Surrogate-model predictions

formula	functional	remark	result
Al (100)/TaSb₂ (101̄) interface	surrogate r²SCAN+rVV10	-	work of interfacial separation 1.14 J m-2
PtCoO₂ (011̄2)/Y₂C (0001) interface	surrogate r²SCAN+rVV10	-	work of interfacial separation 3.98 J m-2
Pb (100)/Cu₁₅Si₄ (100) interface	surrogate r²SCAN+rVV10	-	work of interfacial separation 1.7 J m-2
TiB₂ (0001)/ZnTiO₃ (0001) interface	surrogate r²SCAN+rVV10	this method failed a lab check: work of separation	work of interfacial separation 3.24 J m-2
Sr(001) on V-ended V2AlC(0001) (211 MAX structure)	surrogate r²SCAN+rVV10	this method has passed no lab check, and failed one on pairs that react	work of separation (WoS) 1.79 J m-2
NaErS₂ (101̄4)/CaZrO₃ (001) interface	surrogate r²SCAN+rVV10	-	work of interfacial separation 0.86 J m-2
BaAg₂ (011)/Ta₂AlC (0001) interface	surrogate r²SCAN+rVV10	-	work of interfacial separation 2.1 J m-2
Cu₃Au (110)/Cu₂SnTe₃ (010) interface	surrogate r²SCAN+rVV10	-	work of interfacial separation 1.34 J m-2
Cmc21 MoP2(111) on Pm-3m FeNi3(110)	surrogate r²SCAN+rVV10	-	work of interfacial separation 3.79 J m-2
TaN (101̄1) (P6̄2m)/Ti₃Ge (110) interface	surrogate r²SCAN+rVV10	-	work of interfacial separation 3.64 J m-2
V₂C (010)/Ni (111) interface	surrogate r²SCAN+rVV10	-	work of interfacial separation 4.6 J m-2
Ni₃Sn₄ (100)/Ca₃Ti₂O₇ (100) interface	surrogate r²SCAN+rVV10	this method failed a lab check: work of separation	work of interfacial separation 1.5 J m-2
HfSiS (001)/AlB2-type YSi₂ (112̄0) interface	surrogate r²SCAN+rVV10	-	work of interfacial separation 0.61 J m-2
Nb₅Se₄ (100)/Li₂Te (111) interface	surrogate r²SCAN+rVV10	this method failed a lab check: work of separation	work of interfacial separation 0.18 J m-2
LaSn₃ (110)/ScPt₃ (100) interface	surrogate r²SCAN+rVV10	-	work of interfacial separation 3.1 J m-2
NbGe₂ (101̄0)/LaOF (101) interface	surrogate r²SCAN+rVV10	this method failed a lab check: work of separation	work of interfacial separation 0.83 J m-2
GaP (111)A/MgBr₂ (0001) interface	surrogate r²SCAN+rVV10	-	work of interfacial separation 0.27 J m-2
bcc W (111)/PdGa (111) interface	surrogate r²SCAN+rVV10	-	work of interfacial separation 4.27 J m-2
SrHg (110)/Sc₂Te₃ (001) interface	surrogate r²SCAN+rVV10	this method failed a lab check: work of separation	work of interfacial separation 1.13 J m-2
Fm-3m Cu(111) on Pm-3m SrMg(110)	surrogate r²SCAN+rVV10	-	work of interfacial separation 2.13 J m-2
cubic GeTe (100)/KLaS₂ (101̄1) interface	surrogate r²SCAN+rVV10	-	work of interfacial separation 0.48 J m-2
AlInP₂ (100) [zincblende (110)]/SrCN₂ (112̄0) interface	surrogate r²SCAN+rVV10	-	work of interfacial separation 1.1 J m-2
TmIn₃ (110)/VNi₃ (112) interface	surrogate r²SCAN+rVV10	-	work of interfacial separation 2.96 J m-2
FeNi₃ (111)/InAs (100) interface	surrogate r²SCAN+rVV10	this method failed a lab check: work of separation	work of interfacial separation 2.25 J m-2
Mg₂Ge (110)/InGaSb₂ (100) [zincblende (110)] interface	surrogate r²SCAN+rVV10	-	work of interfacial separation 1.42 J m-2
P63/mmc Os(10-10) on Fd-3m YRh2(100)	surrogate r²SCAN+rVV10	-	work of interfacial separation 4.17 J m-2
Mo (110)/TlInSe₂ (211) interface	surrogate r²SCAN+rVV10	this method failed a lab check: work of separation	work of interfacial separation 2.47 J m-2
Co₂MnSn (100)/NbB (010) interface	surrogate r²SCAN+rVV10	-	work of interfacial separation 5.2 J m-2
P-421c Pd4S(001) on Pnma Sb2S3(100)	surrogate r²SCAN+rVV10	this method failed a lab check: work of separation	work of interfacial separation 1.68 J m-2
TaB (111)/cubic TaN (100) interface	surrogate r²SCAN+rVV10	-	work of interfacial separation 3.47 J m-2
LaCuOS (102)/CuInSe₂ (110) interface	surrogate r²SCAN+rVV10	-	work of interfacial separation 0.82 J m-2
Pm-3m LuMg(110) on I41/amd CaCrO4(110)	surrogate r²SCAN+rVV10	this method failed a lab check: work of separation	work of interfacial separation 2.78 J m-2